Properties predicted by machine learning (not calculations).

ML-r²SCAN+rVV10 gives C12H14AgN7O3 [C2/c] a predicted band gap of 2.43 eV.
ML-DFT (PBEsol) predicts that NiZn2 [Fm-3m] has an energy of formation of -0.17 eV per atom.
ML-hybrid DFT (HSE06) predicts that the (001) surface of Li5VO5 [C2/m] (from the bulk band edges) has an ionization potential of 4.91 eV.
ML-r²SCAN+rVV10 with HSE06 band edges gives interstitial H in Ag2HgZrSe4 [Pmn21] (in the growth that favours it most) (remark: further charges may be stable) a formation energy with Fermi level in mid gap of 1.24 eV.
ML-DFT (r2SCAN) gives Sc3AsO7 [C2221] an electronic permittivity of 4.42.
ML-DFT (r2SCAN) predicts that Li<sub>3</sub>Zn<sub>4</sub>Sn<sub>2</sub>Pd<sub>6</sub> intermetallic [Pmc2<sub>1</sub>, No. 26] has a resistivity at 300 K of 13.9 μΩ cm.
ML-r²SCAN+rVV10 with HSE06 band edges predicts that Li<sub>Zn</sub> in Ca<sub>10</sub>Zn<sub>7</sub>As<sub>2</sub>S<sub>14</sub> [P6<sub>3</sub>mc, No. 186] (remark: further charges may be stable) has a transition level above valence band (0/-1) of 0.15 eV.
ML-DFT (PBEsol) predicts that Zn<sub>13</sub>Al<sub>16</sub> intermetallic [I-43m, No. 217] has a resistivity at 300 K of 11.4 μΩ cm.
ML-DFT (r2SCAN) predicts that ordered Sc<sub>0.5</sub>Ga<sub>0.5</sub>N [R-3m, No. 166] has a shear modulus of 127 GPa.
ML-r²SCAN with hybrid band edges gives the Ga<sub>0.5</sub>Si<sub>0.5</sub>O<sub>1.07</sub>N<sub>0.46</sub>/GaN interface (remark: a learned potential made the glass; this method failed a lab check) an electron barrier of 1.72 eV.
ML-r²SCAN+rVV10 with HSE06 band edges predicts that a Co<sub>2</sub>B(101) [I4/mcm] contact on GeTe(11-20) [R3m] (remark: this method failed a lab check) has an electron barrier of 0.60 eV.
ML-DFT (r2SCAN) gives V<sub>O</sub><sup>0</sup> in YIrAsO [P4/nmm, No. 129] (under oxygen-rich conditions) a defect formation energy of 5.78 eV.